# A fitted model's guesses for known or invented materials

Calculations on NbMoO5F (Pm) with ML-r2SCAN with spin–orbit coupling yield a conduction-band spin splitting of 0.1 meV.
With ML-r2SCAN+U, we obtain for ZnSn(BO3)2 (P-1) a predicted dE_g/d ln V of -7.45 eV.